Q: What does ML-r2SCAN+rVV10 give for amorphous Sb33Cu41Te26 (remark: a learned potential made the glass)?
A: The ΔE_form is 0.08 eV/atom.

Task: estimate the ML-r²SCAN result for largely disordered Ga3Zr on a-SiO2 (remark: a learned potential made the glass).
Answer: unrelaxed work of adhesion 0.49 J m-2

Q: What does ML-r2SCAN+rVV10 give for glassy ZrO2-SrO-La2O3 (35.9 mol% SrO and 8.7 mol% La2O3, balance ZrO2) (remark: a learned potential made the glass)?
A: The ΔE_form is -3.56 eV/atom.

Task: estimate the ML-r2SCAN+rVV10 with HSE06 band edges result for tetragonal AlInP2(100) [zincblende (110)] deposited on cubic MgS(100).
Answer: valence-band edge of AlInP2 above that of MgS 1.40 eV

Task: estimate the ML-r2SCAN+rVV10 result for the Cd(0001)/Al-terminated AlB2(10−14) interface (remark: this method failed a lab check).
Answer: work of separation W_sep 1.25 J m-2

Q: What does ML-r2SCAN+rVV10 with HSE06 band edges give for monolayer ZrSe2 on TiN(110) (remark: this method failed a lab check)?
A: The φ_Bn is 0.21 eV.

Task: estimate the ML-r²SCAN result for MnPd2Al4 [R-3m].
Answer: ΔH_f -0.65 eV/atom

Q: What does ML-r²SCAN give for Co4Ni5Pt2 [C2/m, monoclinic]?
A: The ΔH_f is -0.04 eV/atom.

Task: estimate the ML-r²SCAN result for In2S4Te4Zn5 [P-1, triclinic].
Answer: high-frequency dielectric constant 7.06

Task: estimate the ML model of the study of adsorption in HSE06+D4 (starting from r2SCAN's structures) result for the (111) surface of Ta6GeSb [Pm-3].
Answer: hydrogen adsorption energy E_ads at the HSE06-D4 level -1.27 eV

Task: estimate the ML-r²SCAN result for the (010) surface of Cu6Pt5 [Cmmm].
Answer: E_vac − E_F 5.32 eV

Task: estimate the ML-HSE06+SOC result for the interface of InGaN (25% In) with ZnO, pseudomorphic on GaN(0001) (remark: this method failed a lab check).
Answer: valence-band edge of In0.25Ga0.75N above that of ZnO 0.17 eV

Task: estimate the ML-r²SCAN result for O18TcTiZr7 [P2_1, monoclinic].
Answer: modulus of elasticity in shear 84 GPa

Q: What does ML-r²SCAN give for Mo2N3W [P4/mmm, tetragonal]?
A: The modulus of elasticity in shear is 214 GPa.

Q: What does ML-HSE give for Al on Ge's site in Ge [Fd-3m] (remark: further charges may be stable)?
A: The (0/−1) thermodynamic transition level above the valence band edge is 0.02 eV.

Q: What does ML-r²SCAN give for TaZr on a-HfO2 (remark: a learned potential made the glass)?
A: The unrelaxed work of adhesion is 3.48 J m-2.

Q: What does ML-r2SCAN with HSE06 band edges give for the TaB2/AlN(0001) contact (remark: this method failed a lab check)?
A: The φ_Bn is 2.74 eV.

Task: estimate the ML-r²SCAN result for LaO3Sc [Pnma, orthorhombic] (remark: without LO-TO splitting).
Answer: highest phonon wavenumber at q = 0 (without LO–TO splitting) 675 cm-1

Task: estimate the ML-HSE result for C on the O site in B2Mg3O6 [Pnnm, orthorhombic] (remark: further charges may be stable).
Answer: (+1/0) thermodynamic transition level above the valence band edge 2.36 eV

Q: What does ML-HSE give for the (1 0 1) surface of BiCuO8W2 [P-1, triclinic] (from the bulk band edges)?
A: The E_vac − E_VBM is 6.20 eV.

Q: What does ML-r2SCAN+rVV10 give for glassy In41S22Si37 (remark: a learned potential made the glass)?
A: The Young's modulus is 57 GPa.

Q: What does an ML model of a dielectric-dependent hybrid+SOC give for the interface of SrHfO3 with Ba0.5Ca0.5Zr0.75Ge0.25O3, pseudomorphic on Sr0.5Ca0.5Zr0.75Ti0.25O3(001) (remark: this method failed a lab check)?
A: The valence-band edge of SrHfO3 above that of Ba0.5Ca0.5Zr0.75Ge0.25O3 is -0.03 eV.

Task: estimate the ML-r2SCAN+rVV10 result for glassy As0.3Sb0.7 (remark: a learned potential made the glass).
Answer: density (d) 5.92 g/cc

Q: What does ML-r2SCAN+rVV10 give for Cs5F18K10Na3 [P1, triclinic]?
A: The hole eff. mass is 9.6 m_e.